crystal & theory & interfacial energy [J m⁻²] \\
\hline
Cr$_{3}$Ga contact on ZnTe(001) & ML-r²SCAN & 1.7 \\
TiIr contact on InP(100) & ML-r²SCAN & 0.4 \\
Zr3Cu4Si2 on Si(001), with segregated Zn & ML-r²SCAN & 0.7 \\
La4Rh3 on AlGaN2(0001) & ML-r²SCAN & 0.7 \\
Sc5Si3 on BAs(110) & ML-r²SCAN & -0.2 \\
Ti$_{2}$Pd$_{3}$ contact on Si(110), with segregated Ag & ML-r²SCAN & 0.3 \\
Sr$_{5}$Ge$_{3}$ contact on GaN(0001) & ML-r²SCAN & 1.1 \\
ZrSi2 on GaN(10-10) & ML-r²SCAN & 0.8 \\
Cd contact on SiGe(110) & ML-r²SCAN & 0.8 \\
VPt$_{3}$ contact on Ga$_{2}$AsP(001) & ML-r²SCAN & 0.5 \\
YB$_{2}$ contact on AlSb(001) & ML-r²SCAN & 0.7 \\
ZrNi2Ga on CdZnTe2(110) & ML-r²SCAN & 0.4 \\
IrSn2 on 3C-SiC(110) & ML-r²SCAN & 2.1 \\
Dy contact on AlGaSb$_{2}$(001) & ML-r²SCAN & -2.3 \\
Er$_{3}$Si$_{5}$ contact on H-terminated diamond(111) & ML-r²SCAN & 0.2 \\
PdGa contact on AlN(000-1) & ML-r²SCAN & 2.0 \\